ML estimates for materials that may not exist (not first-principles results).

When the AlGaAs (12.5% Al)/GaAs0.3125P0.5Sb0.1875 heterojunction grown on GaP(001) is calculated with ML-HSE06+SOC (remark: this method failed a lab check), the conduction-band offset (GaAs0.3125P0.5Sb0.1875 minus Al0.125Ga0.875As) is -0.05 eV.